At the ML-r2SCAN shifted to the HSE06 gap level, Ag2TeV2Se6 [P-1] shows an onset of direct absorption at 1 per μm of 1.0 eV.

According to ML-r2SCAN shifted to the HSE06 gap, TaLa3O4Se2F2 [Pnma] has an onset of direct absorption at 1 per μm of 3.2 eV.

At the ML-r2SCAN+U+rVV10 shifted to the HSE06 gap level, Ni2MgRb3F9 [P-3m1] shows an onset of direct absorption at 1 per μm of 6.8 eV.

According to ML-r2SCAN shifted to the HSE06 gap, Ga2CaAs2 [P2/m] has an onset of direct absorption at 1 per μm of 1.2 eV.

At the ML-r2SCAN shifted to the HSE06 gap level, Ta2SrRb2O7 [I4/mmm] shows an onset of direct absorption at 1 per μm of 4.8 eV.

At the ML-r2SCAN shifted to the HSE06 gap level, NaKSeF6 [P312] shows an onset of direct absorption at 1 per μm of 5.8 eV.

According to ML-r2SCAN shifted to the HSE06 gap, LaHoP2O8 [I-4m2] has an onset of direct absorption at 1 per μm of 7.6 eV.

According to ML-r2SCAN shifted to the HSE06 gap, ZrCaN2 [P4_2/n] has an onset of direct absorption at 1 per μm of 2.4 eV.

According to ML-r2SCAN shifted to the HSE06 gap, Gd4Sr3O9 [R3] has an onset of direct absorption at 1 per μm of 5.0 eV.

According to ML-r2SCAN+rVV10 shifted to the HSE06 gap, Ge13H17ClN4Si [P-1] has an onset of direct absorption at 1 per μm of 2.9 eV.

According to ML-r2SCAN shifted to the HSE06 gap, BiTi2TaO8 [C2/m] has an onset of direct absorption at 1 per μm of 3.9 eV.

At the ML-r2SCAN+rVV10 shifted to the HSE06 gap level, Rb4La3CeSe8 [R-3m] shows an onset of direct absorption at 1 per μm of 3.9 eV.

According to ML-r2SCAN shifted to the HSE06 gap, LaDyMgZnGe2F2 [P3m1] has an onset of direct absorption at 1 per μm of 1.3 eV.

According to ML-r2SCAN+rVV10 shifted to the HSE06 gap, Si2O3Cl2 [C2] has an onset of direct absorption at 1 per μm of 7.7 eV.

At the ML-r2SCAN shifted to the HSE06 gap level, TlCsAs2F12 [R-3m] shows an onset of direct absorption at 1 per μm of 7.0 eV.

At the ML-r2SCAN shifted to the HSE06 gap level, ZnY2S4 [Pnma] shows an onset of direct absorption at 1 per μm of 3.8 eV.